Estimates for ideal, clean interfaces

Compound	Theory	Remark	Work of separation [J/m²]
I4/mmm TaNi2(001) on F-43m ZrCoBi(100)	ML-estimated r2SCAN+rVV10	this method failed a lab check: work of separation	3.25
C2/m TaSb2(20-1) on Cmce BaSiN2(010)	ML-estimated r2SCAN+rVV10	this method failed a lab check: work of separation	0.69